crystal; symmetry; system; theory; remark; IP [eV]
Cs2SiSe3(101) surface; Fmmm; -; ML-r2SCAN+rVV10; -; 4.27
TaScSi2O8(110) surface; I-4m2; -; ML-DFT-r2SCAN; -; 8.00
Ga6La3BO15(10-11) surface; P63/m; -; ML-DFT-r2SCAN; -; 6.04
MnCa4O5(01-18) surface; R-3m; -; ML-r2SCAN+rVV10; -; 3.02
MgSi2O5(111) surface; Cmme; -; ML-DFT-r2SCAN; -; 6.70
CsIn9As8S2; I-4m2; (001) surface; ML-DFT-r2SCAN; -; 2.09
ErBa2O3Cl(100) surface; P4/nmm; -; ML-DFT-r2SCAN; 4f levels left out; 4.23
Sb4O7(110) surface; P-1; -; ML-DFT-r2SCAN; -; 5.64
Zn2CuF6(110) surface; Pnnm; -; ML-r2SCAN+U; -; 7.95
La2TiO5; Pnma; (210) surface; ML-DFT-r2SCAN; -; 5.99
LiNiO2; I41/amd; (100) surface; ML-r2SCAN+U+rVV10; -; 5.33
ReRb3O5(010) surface; P-1; -; ML-DFT-r2SCAN; -; 3.96
Al2SiO2N2(110) surface; P4122; -; ML-DFT-r2SCAN; -; 5.59
Rh5Al3Mn2Be2Se16(001) surface; P2; -; ML-DFT-r2SCAN; -; 5.59
SrYAuTe2S; Cmcm; (130) surface; ML-r2SCAN+rVV10; -; 4.45
AlCdLiP2(102) surface; I212121; -; ML-DFT-r2SCAN; -; 5.03
scandium aluminate (ScAlO3); P42/n; (210) slab; ML-DFT-r2SCAN; -; 6.72
Dy3RhO6; R-3; (0001) surface; ML-DFT-r2SCAN; 4f levels left out; 4.24
silver antimony sulfide (AgSbS2); Fd-3m; (100) slab; ML-DFT-r2SCAN; -; 4.66
C13H13N3OS(001) surface; P21; -; ML-r2SCAN+rVV10; -; 5.20
Sn2GaLiAs4(100) surface; I-42m; -; ML-DFT-r2SCAN; -; 5.03
CaSe3(101) surface; P-421m; -; ML-DFT-r2SCAN; -; 5.26
Ti5Li4O12(001) surface; C2/c; -; ML-DFT-r2SCAN; -; 6.76
GaAlTeSeS(100) surface; P-42m; -; ML-DFT-r2SCAN; -; 5.95